Estimated by a model fitted to DFT

[ML-r2SCAN+rVV10] Ba(110) deposited on LaGaO₃(100) (orthorhombic perovskite structure) (remark: this method failed a lab check: a work of adhesion's change between two substrates): work of separation = 1.71 J m-2
[ML-r2SCAN+rVV10] P4₂/mnm CoGa₃(001) covered by Pm3̄m BaNbO₃(100): work of separation = 2.17 J m-2
[ML-r2SCAN+rVV10] P6̄m2 MoP(0001) covered by P6̄2m TaN(101̄0): work of separation = 4.81 J m-2
[ML-r2SCAN+rVV10] P4/mmm CuAu(001) covered by P6₃/mmc AuSn(101̄0): work of separation = 2.25 J m-2
[ML-r2SCAN+rVV10] Cu₃Au(111) deposited on LaOBr(001) (matlockite structure) (remark: this method failed a lab check: a work of adhesion's change between two substrates): work of separation = 0.42 J m-2
[ML-r2SCAN+rVV10] Pm-3m YPd3(100) on Pnma MgB4(101) (remark: this method failed a lab check: work of separation): work of separation = 2.85 J m-2
[ML-r2SCAN+rVV10] P4/nmm LaSF(001) covered by Pm3̄n Cr₃Si(100) (remark: this method failed a lab check: work of separation): work of separation = 1.49 J m-2
[ML-r2SCAN+rVV10] P63/mmc Ho(0001) on Fm-3m NiSi2(110): work of separation = 3.48 J m-2
[ML-r2SCAN+rVV10] Ca(111) deposited on Hf-terminated SrHfO₃(010) (orthorhombic perovskite structure) (remark: this method failed a lab check: a work of adhesion's change between two substrates): work of separation = 1.3 J m-2
[ML-r2SCAN+rVV10] Pm3̄m ZrRu(111) covered by P6₃/mmc Hf(0001): work of separation = 4.74 J m-2
[ML-r2SCAN+rVV10] Pnnm Ti₂Se(010) covered by Im3̄m Na(111): work of separation = 1 J m-2
[ML-r2SCAN+rVV10] Fm3̄m CaSe(100) covered by Fm3̄m HfO₂(111): work of separation = 0.64 J m-2
[ML-r2SCAN+rVV10] R3m MoS₂(0001) covered by I4̄3d Th₃Sb₄(110): work of separation = 0.5 J m-2
[ML-r2SCAN+rVV10] Im-3m Ta(110) on P-31m BaSb2O6(10-11) (remark: this method failed a lab check: work of separation): work of separation = 3.67 J m-2
[ML-r2SCAN+rVV10] Fddd RuAl2(111) on P42/mmc PtS(110): work of separation = 2.64 J m-2
[ML-r2SCAN+rVV10] Fm3̄m DyH₂(111) covered by P4/mmm FeNi(101): work of separation = 2.31 J m-2
[ML-r2SCAN+rVV10] TiAl(101) deposited on YB₂(101̄1) (aluminium diboride structure) (remark: this method has passed no lab check, and failed one on pairs that react): work of separation = 2.77 J m-2
[ML-r2SCAN+rVV10] R32 Ni₃S₂(101̄1) covered by I4/mcm Hf₂Ge(101): work of separation = 2.78 J m-2
[ML-r2SCAN+rVV10] Cmcm NaAlF₄(010) covered by I4₁md TaAs(103) (remark: this method failed a lab check: work of separation): work of separation = 0.22 J m-2
[ML-r2SCAN+rVV10] I4/mmm In(101) covered by Pm3̄m Sc₃InN(110): work of separation = 1.85 J m-2
[ML-r2SCAN+rVV10] Cmcm SnSe(010) covered by P4₂/mnm SnO₂(110): work of separation = 0.8 J m-2
[ML-r2SCAN+rVV10] I4̄2d CuPN₂(101) covered by Fm3̄m ScSe(100) (remark: this method failed a lab check: work of separation): work of separation = 2.26 J m-2
[ML-r2SCAN+rVV10] Fd3̄m Si(110) covered by P6/mmm YbSi₂(101̄1) (remark: this method failed a lab check: work of separation): work of separation = 2.08 J m-2
[ML-r2SCAN+rVV10] P6/mmm YSi2(10-11) on R-3m NaHF2(11-20) (remark: this method failed a lab check: work of separation): work of separation = 0.67 J m-2
[ML-r2SCAN+rVV10] C2/m Ni₃Sn₄(100) covered by Pm3̄m Ti₃AlC(100): work of separation = 3.11 J m-2
[ML-r2SCAN+rVV10] R3c BiAlO3(11-20) on Fm-3m BaF2(110): work of separation = 0.79 J m-2
[ML-r2SCAN+rVV10] Pm-3m RuAl(100) on R-3m RbTmS2(10-14) (remark: this method failed a lab check: work of separation): work of separation = 2.08 J m-2
[ML-r2SCAN+rVV10] Fm-3m TaN(100) on Pmn21 WTe2(001): work of separation = 1.14 J m-2
[ML-r2SCAN+rVV10] P4₂/mnm ZnSb₂O₆(100) covered by R32 Ni₃Se₂(101̄1) (remark: this method failed a lab check: work of separation): work of separation = 0.73 J m-2
[ML-r2SCAN+rVV10] Pnma SrCaSi(100) covered by P6₃/mmc NiAs(101̄0) (remark: this method failed a lab check: work of separation): work of separation = 1.74 J m-2
[ML-r2SCAN+rVV10] I4/mmm Gd2BiO2(101) on Pnma IrGe(001): work of separation = 1.61 J m-2
[ML-r2SCAN+rVV10] Pt(111) on Al-ended Ta2AlC(0001) (211 MAX structure) (remark: this method has passed no lab check, and failed one on pairs that react): work of separation = 5.08 J m-2